Surrogate-model predictions (not first-principles results).

compound; space group; case; theory; surface formation energy [J/m²]
trigonal Cs2TiMo3O12; P321; (10-10) slab; ML-DFT (r2SCAN); 0.2
orthorhombic Mg5Os; Cmmm; (110) slab; ML-DFT (r2SCAN); 0.9
Cu2Ni3Pd3Se10; Amm2; (001) surface; ML-DFT (r2SCAN); 0.4
HfZr15O32; P1; (10-2) surface; ML-DFT (r2SCAN); 1.4
rhombohedral YTmSe3; R3m; (0001) slab; ML-r2SCAN+rVV10; 0.1
triclinic RbBa12Sr9I3Br3F39; P-1; (001) slab; ML-DFT (r2SCAN); 0.1
monoclinic Sc3O3N; P21/m; (001) slab; ML-DFT (r2SCAN); 1.0
orthorhombic Dy3InN; Cmcm; (130) slab; ML-DFT (r2SCAN); 1.1
tetragonal LiPd2Ga; P4/mmm; (001) slab; ML-DFT (r2SCAN); 1.3
cubic La4AlS3; Pm-3m; (100) slab; ML-DFT (r2SCAN); 0.7
tetragonal Bi5Ga2AlAs8; P-4; (102) slab; ML-DFT (r2SCAN); 0.4
C4H14MnI8O6; P-1; (010) surface; ML-r2SCAN+rVV10; 0.2